Estimates, from a fitted model

# ML-estimated band gap [eV]; ML-estimated Young's modulus [gigapascals]; ML-estimated melting point [K]; ML-estimated volume per atom [Å³]; ML-estimated enthalpy of formation [eV/at.]
BaY2S4: 2.95 83 1970 25 -2.5
Ba0.9Sr0.1Si2O5: 6.83 93 1691 14.9 -3.3
Ca2NiSO6: 4.23 121 1630 11.7 -2.4
CsInTe1.88Se0.12: 1.90 19.7 983 42 -0.8
OS: 3.51 16.5 289 19.5 -0.9
Sb2S2IBr: 1.96 27.8 669 28 -0.40
Sr3Bi2SeO9 [P-3c1]: 2.76 89 1387 15.8 -2.0
Ge0.5Te0.2Pb0.8Se0.5: 0.53 44.3 843 28 -0.28